| Crystal | Symmetry | Theory | Result |
|---|---|---|---|
| Ni7U3B2 | P63/mmc | ML-r2SCAN | crystallographic density Dx 12 g cm⁻³ |
| Na2CdIrS6O7 | Pm | ML-HSE06 | clamped-ion polarisability 34 Å³ per formula unit |